None of the values below was calculated or measured; each is a machine-learned estimate of what the named method would yield. Some random noise has been added.

Within estimated DFT-HSE06, the pair binding energy for neutral pair from neutral constituents (> 0 is attractive) for the vacancy–Y complex (VSc–YSc) in C-type scandium(III) oxide comes to about -0.1 eV.
This section concerns the Cu interstitial at the zirconium monohydride/silicon(110) interface (remark: an idealized interface), whose best-site segregation energy (interface minus semiconductor interior) in estimated DFT-r2SCAN is -1.56 eV.
The estimated DFT-HSE06 functional places the binding energy (positive if they attract) (between neutral defects) for interstitial Cr next to interstitial Pt in rutile SnO2 (P42/mnm) at 1.16 eV.
Estimated dopant segregation energy (best interface site relative to the semiconductor interior, negative if the interface is preferred) for the Nb_i defect at the buried interface of Pt$_3$Si-covered germanium(111) (remark: an idealized interface) (estimated DFT-r2SCAN): about -2.99 eV.
